# Values estimated by a neural network for known or invented materials

The (311) surface of Pd5Ge2 (C2/c) was studied in ML-DFT-r2SCAN, where its workfunction equals 4.79 eV. The (112) face of NiRhCu2 intermetallic (C2/m, monoclinic) was studied in ML-DFT-PBEsol, where its workfunction equals 5.10 eV. The (100) face of Y12Ni6Tl intermetallic (Im-3, cubic) was studied in ML-DFT-r2SCAN, where its workfunction equals 3.12 eV. Within ML-DFT-r2SCAN, the (101) face of Zr2Mn3Al2 intermetallic (Ibam, orthorhombic) is found to have a workfunction of 3.86 eV.